# Output of a DFT surrogate for known or invented materials (not simulated directly)

Task: estimate the ML-r2SCAN+rVV10 result for amorphous Hf78Mg15Si7 oxide (remark: a learned potential made the glass).
Answer: energy of formation ΔE<sub>f</sub> -3.59 eV/atom

Task: estimate the ML-r2SCAN meta-GGA result for the Y<sub>3</sub>Pt<sub>4</sub>Ti<sub>4</sub> (114) surface [Immm].
Answer: work function 3.59 eV